Estimated by a model fitted to DFT

estimated r2SCAN+rVV10 run on rhombohedral Ti8C5 (0001) grown on hexagonal magnesium (10-10) finished: interface separation energy = 3 J m⁻²